# ML estimates for real and hypothetical materials (not first-principles results)

1. Rb2AuGaH6 (rubidium gold gallium hydride) (space group P21, No. 4): ML-r2SCAN meta-GGA mean lattice thermal conductivity with one isotope of each element at 300 K by the Boltzmann equation in r2SCAN 0.6 W/(m K)
2. a-Ca46Au30Ti24: ML-r2SCAN meta-GGA (remark: a learned potential made the glass; the modulus is about 15% above a fully relaxed glass's) Young's modulus 34 GPa